Rough figures, taken from calculations and perturbed at random.

Checked the approximate r2SCAN+rVV10 with HSE06 band edges conduction band offset ΔE_c (positive if lower in ZrSSe) for a PtTeSe/ZrSSe van der Waals heterostructure and got about 0.7 eV.
Q: What is the approximate r2SCAN E_bind of the vacancy-impurity complex (attractive if > 0) for the Mo–vacancy pair moving on the Nb sublattice in bcc Nb? A: 0.10 eV.
At the approximate r2SCAN level, the peak energy of the highest guest-atom jump for Zn migration by the vacancy mechanism in BN (F-43m, zinc-blende, on B's site, paired with a vacancy of B, charge -4) (remark: The guest and the vacancy have formal charges of one sign, so they may repel, and be kept together only by the definition) is about 1.10 eV.
Approximate r2SCAN E(impurity at interface) − E(impurity in bulk Ge) for F as an interstitial at the interface of GaAs on Ge(001) (0.78×10¹⁴ per cm²): about -0.64 eV.
With exchange and correlation described by approximate r2SCAN, the site energy inside Si0.5Ge0.5 with respect to that inside Si for an interfacial Be_Ge or Be_Si defect in the Si0.5Ge0.5/Si(001) heterostructure (1.69×10¹⁴ cm⁻²) (remark: the alloy is an ordered stand-in) is -0.60 eV.
We consider NiSi on top of Si(001), with F segregated at the interface (remark: this method failed its lab check), for which the approximate r2SCAN with HSE06 band edges p-type Schottky barrier is 0.05 eV.
Applied to the B-C pair (B(Si)–C(O)) in alpha-quartz SiO2 (P3221, #154), approximate PBE0 gives the charge-state transition level (2-/-) referenced to the VBM as 7.18 eV.
Using approximate r2SCAN, we find that the lowest energy found relative to the nearest-neighbour configuration for defects 3.85 Å apart in charge state 0 for the F-Li pair (F(O)–Li(Zn)) in monoclinic InGaZnO4 (P2/m, #10, ordered alloy) is 0.12 eV.
Within approximate HSE06, the charge-state transition level (2+/3+) referenced to the VBM for B on Al's site next to C on N's site in wurtzite AlN (P63mc) (remark: B_Al–C_N(+3) has rearranged away from the named sites) comes to about 0.5 eV.
Based on approximate r2SCAN+rVV10 with HSE06 band edges, the conduction band offset ΔE_c (positive if lower in SnS) for an antimonene/SnS van der Waals heterostructure is estimated at 0.0 eV.
The charge-state transition level (3+/4+) under the CBM obtained with approximate HSE06 for the C-Hf pair (C(O)–Hf(Al)) in α-Al2O3 (R-3c, #167) (remark: C_O–Hf_Al(+4) may not be converged; the host may rearrange around C_O–Hf_Al(+4)) is 5.76 eV.
Approximate r2SCAN | the Ru (11-24) GB with a vacancy at the compressed site | mean segregation energy ΔE_seg per point defect | -2.1 eV
According to approximate HSE06, the migration energy for two-dimensional diffusion in the (0 0 1) plane for Zr hopping between interstitial positions in wurtzite BeO (+2 charge state) (remark: If the spin changes on the way, to 2 unpaired electrons, the barrier in r2SCAN could be as low as 1.98 eV) equals 2.15 eV.
Within the approximate r2SCAN approximation, the partitioning energy (bulk Ge minus bulk Si) for interstitial Li at the Ge/Si(001) interface (1.69×10¹⁴ cm⁻²) takes the value 0.1 eV.
The predicted metastable charge-state transition level (+/2+) under the CBM for the Zn-vacancy pair (Zn(In)–V(P)) in zinc blende InP (F-43m, #216), using approximate HSE06, is about 0.40 eV.
Turning to the O interstitial at the interface between the Ge layer and the underlying Si0.25Ge0.75(001) (1.59×10¹⁴ cm⁻²) (remark: the alloy is an ordered stand-in), the approximate r2SCAN E(impurity at interface) − E(impurity in bulk Ge) amounts to -1.8 eV.
Checked the approximate HSE06 pair binding energy (neutral pair from neutral constituents, energy released on pairing) for the Zr-N pair (Zr(Al)–N(i)) in wurtzite AlN and got about 3.42 eV.
If you need the charge-state transition level (3-/-) referenced to the VBM for the H-O pair (H(i)–O(i)) in alpha-quartz SiO2 (P3221, #154) (remark: H_i–O_i(-3) may not be converged; at or just beyond a band edge in HSE06), approximate PBE0 gives 8.35 eV.
